A fitted model's guesses for real and hypothetical materials:

We ran an ML model of a dielectric-dependent hybrid + SOC on YAlO3/SrTiO3 on LSAT(001) (remark: this method failed a lab check) and found that its valence band offset E_v(first layer) − E_v(second layer) is -0.46 eV.
When the interface of Ba0.5Pb0.5HfO3 with PbSnO3 on PbHfO3(001) is calculated with an ML model of a dielectric-dependent hybrid + SOC (remark: this method failed a lab check), the valence band offset E_v(first layer) − E_v(second layer) is -0.01 eV.
When the interface of Ba0.5Sr0.5ZrO3 with K0.5Na0.5TaO3 on SrSnO3(001) is calculated with an ML model of a dielectric-dependent hybrid + SOC (remark: this method failed a lab check), the valence band offset E_v(first layer) − E_v(second layer) is -0.36 eV.
We ran an ML model of a dielectric-dependent hybrid + SOC on La0.5Bi0.5ScO3/CaHfO3 on SrZrO3(001) (remark: this method failed a lab check) and found that its valence band offset E_v(first layer) − E_v(second layer) is 1.01 eV.